ML-r2SCAN gives Ce₂Mn₂SbP in P6̄m2 a resistivity–mean free path product (ρλ) of 80 ×10⁻¹⁶ Ω m².

ML-r2SCAN+rVV10 predicts that CsAgCdTe₂ in I4̄m2 has a predicted direct gap E_g^dir of 1.39 eV.